ZrO2 (P21/c), Cr on Zr's site | ML-r2SCAN, against HSE06's band edges | defect's deepest level, from the nearer band edge: 2.1 eV